We used a machine-learned model to estimate what the named method would give for every value below; these are not calculations or measurements. Some random noise has been added.

Method: estimated r2SCAN; property: relaxed work of adhesion; structure: the Ta(110)/WSi2(101) (molybdenum disilicide structure) interface with 13.6 atoms/nm² of C (remark: not checked against measurements); value: about 1.7 J/m².
The estimated r2SCAN work of separation (relaxed separated slabs minus the joined interface, per unit area, with the impurity on its preferred side) for Pd(001) deposited over 3.3 atoms of F per square nanometre on B-ended CuAl2-type Mo2B(001) (remark: not checked against measurements) is 2.12 J/m2.
Estimated HSE06 puts the interstitial trapping energy for the P4V cluster in Si (Fd-3m) with one Fe atom in an interstitial position attached (remark: all defects neutral) at 2.8 eV.
Estimated HSE06 puts the pair binding energy (energy of the isolated neutral defects minus that of the neutral pair) for monolayer MoTe2 containing one Bi atom in place of a host Mo atom and Ga at a site normally held by Te as nearest neighbours at 1.3 eV.
We report the estimated r2SCAN interface segregation energy (referenced to the dopant inside the semiconductor, negative if the best interface site attracts it) for O at an interstitial site at the boundary between Ge(001) and a film of amorphous Al0.8Y0.2O1.5 (remark: an idealized interface; a learned potential made the glass) as -0.7 eV.
In estimated HSE06, the defect-defect binding energy associated with the Te vacancy paired with a single Li interstitial at nearest-neighbour distance in ZnTe (remark: all defects neutral) is 0.88 eV.
